Surrogate-model predictions

{"formula": "InBi (001) deposited on Pd3Sn (100)", "xc": "ML-r²SCAN+rVV10", "interfacial work of separation [J/m2]": 2.44}